All results below come from a machine-learned surrogate that estimates what the named method would give; none is a calculation or measurement. Some random noise has been added.

In this work, the interface segregation energy (referenced to the dopant inside the semiconductor, negative if the best interface site attracts it) for an interstitial Nb atom at the buried interface of Ni2Ge-covered Si(110) (remark: an idealized interface) at the ML-estimated r2SCAN level is about -2.2 eV.
This section concerns vanadium at an interstitial site at the interface of GdSi on SiGe(110) (remark: an idealized interface), whose segregation energy (negative when the best interface site is more stable than a site inside the semiconductor) in ML-estimated r2SCAN is -3.93 eV.
The interface segregation energy (referenced to the dopant inside the semiconductor, negative if the best interface site attracts it) that ML-estimated r2SCAN assigns to the CaSi (CrB type)/Si(110) heterointerface hosting substitutional Mg (remark: an idealized interface) is about -1.66 eV.
The ML-estimated r2SCAN relaxed work of separation (impurity left on the energetically preferred surface) for rutile-type RuO2(110) covered first with an amount of S equivalent to 2/3 ML and then with Ni(001) (remark: not checked against measurements) is 0.3 J/m2.
ML-estimated r2SCAN | the Be_Si substitutional defect placed at the NiSi2-on-Si(110) interface (remark: an idealized interface) | bulk-to-interface segregation energy | -2.9 eV
The neutral binding energy (referenced to the two isolated neutral defects, positive if pairing is favoured) for the nearest-neighbour configuration of an interstitial Al atom and one Al atom in place of a host Si atom in SiGe, ordered as zinc blende (the real alloy is random), according to ML-estimated HSE06, is 1.6 eV.
For the film-substrate work of separation (including relaxation, with the impurity remaining on the surface where it is more stable) for Cr(110)/rock salt-type VN(110) with 0.33 ML of C between film and substrate (remark: not checked against measurements), the ML-estimated r2SCAN value is about 3.0 J/m2.
Density functional theory with ML-estimated r2SCAN+rVV10 puts the relaxed work of separation (impurity left on the energetically preferred surface) for Ni(111) on BaF2(111) (fluorite structure) with 0.69 ML of O where the two meet (remark: this method failed a lab check: a work of adhesion's change between two substrates) at 0.58 J/m².
Q: What is the ML-estimated r2SCAN+rVV10 relaxed adhesion energy (work per area to split the interface, minimized over which surface keeps the impurity) for the Al(111)/HfO2(101) (tetragonal zirconia structure) interface after the addition of a sheet density of 8.9e14 Cr atoms per cm² (remark: this method failed a lab check: a work of adhesion's change between two substrates)? A: about 2.31 J/m2.
Turning to Ru on the Ge sublattice next to one Cd atom in place of a host Ge atom in Ge, the ML-estimated HSE06 neutral binding energy (referenced to the two isolated neutral defects, positive if pairing is favoured) amounts to about 0.2 eV.
Modelling Ag(111) on B-ended TiB2(0001) (aluminium diboride structure) with an amount of H equivalent to 1 ML trapped beneath the film (remark: this method has passed no lab check, and failed one on pairs that react) with ML-estimated r2SCAN+rVV10, one finds that the interfacial work of separation is 0.8 J/m².
The ML-estimated r2SCAN+rVV10 work of separation for Ta2C(01-11) (anti-CdI2 structure) covered first with a sheet density of 5.7e14 Cl atoms per cm² and then with Y(0001) (remark: this method has passed no lab check, and failed one on pairs that react) is about 1.21 J/m².
The predicted interfacial work of separation for Fe(110) deposited over H at 4.4 atoms per nm² on Pd-ended PdCoO2(0001) (delafossite structure) (remark: not checked against measurements), using ML-estimated r2SCAN, is 4.0 J/m2.
Note on Rh(111) on rock salt-type LiF(110) with 7.7 atoms of O per square nanometre where the two meet (remark: this method failed a lab check: a work of adhesion's change between two substrates): work of separation after relaxation with ML-estimated r2SCAN+rVV10 is 0.4 J/m2.
Density functional theory with ML-estimated HSE06 puts the interstitial trapping energy (energy before capture minus energy after, neutral charge states throughout) for the Ga4V complex in Ge (Fd-3m) with one Cr atom in an interstitial position attached at 2.62 eV.
In this work, the interfacial work of separation (both surfaces relaxed, impurity retained by the one that binds it more strongly) for the Nb(110)/polar orthorhombic hafnia-type ZrO2(100) interface with an amount of N equivalent to 1/3 ML (remark: this method failed a lab check: a work of adhesion's change between two substrates) at the ML-estimated r2SCAN+rVV10 level is 2.3 J/m².
ML-estimated HSE06 predicts the pairwise binding energy for a complex of Hf at a site normally held by Ge and the Pd_i defect at nearest-neighbour separation in SiGe (remark: all defects neutral) to be 1.8 eV.
For the best-site segregation energy for a single Fe interstitial at the buried interface of Mo-covered Ge(110) (remark: an idealized interface), the ML-estimated r2SCAN value is -2.91 eV.
